Rough figures, taken from calculations and perturbed at random.

[approximate DFT-r2SCAN] The segregation energy E_seg from the GaN interior for Al in place of Ga or In at the interface of In0.25Ga0.75N on GaN(0001) (0.71×10¹⁴ per cm²) is about -0.09 eV.
[approximate DFT-r2SCAN] The dopant segregation energy (interface minus Si bulk) for Bi substituting for Ge or Si at the Ge/Si(001) heterointerface (0.84×10¹⁴ per cm²) is 0.1 eV.
Checked the approximate DFT-r2SCAN dopant segregation energy (interface minus Ge bulk) for Pb substituting for Ge at the interface between GaAs and the Ge(001) substrate (0.78×10¹⁴ per cm²) and got about -0.27 eV.
With approximate DFT-HSE06, the segregation energy E_seg from the Al0.25Ga0.75N interior for the Mg-on-Al or Mg-on-Ga substitutional defect at the interface of Al0.25Ga0.75N on (0001) GaN (2.85×10¹⁴ per cm²) is 0.0 eV.
Question: For Si0.5Ge0.5 on (001) Si with In substitution for either Ge or Si at the interface (0.84×10¹⁴ per cm²) (remark: the alloy is an ordered stand-in), what is the dopant segregation energy (interface minus Si bulk) in approximate DFT-r2SCAN? Answer: -0.18 eV.
With approximate DFT-r2SCAN, the segregation energy E_seg from the AlAs interior for Mg in place of Al or Ga at the interface of AlAs on GaAs(001) (0.78×10¹⁴ per cm²) is -0.03 eV.
Here the dopant segregation energy (interface minus Si bulk) for the Si0.5Ge0.5/Si(001) heterojunction with Cl incorporated interstitially at the interface (1.69×10¹⁴ per cm²) (remark: the alloy is an ordered stand-in) is given by approximate DFT-HSE06 as -0.1 eV.
Using approximate DFT-HSE06, we find that the dopant segregation energy (interface minus Si bulk) for substitutional In on Ge or Si sites at the Si/Si0.75Ge0.25(001) heterointerface (1.66×10¹⁴ per cm²) (remark: the alloy is an ordered stand-in) is -0.21 eV.
System: the Si-on-Al or Si-on-Ga substitutional defect at the interface of AlN on (0001) GaN (2.85×10¹⁴ per cm²); functional: approximate DFT-HSE06; segregation energy E_seg from the GaN interior: 0.23 eV.
When the GaAs/Ge(001) heterojunction with Cu incorporated interstitially at the interface (0.78×10¹⁴ per cm²) (remark: another sort of site lies lower) is treated with approximate DFT-r2SCAN, the dopant segregation energy (interface minus Ge bulk) is -0.14 eV.
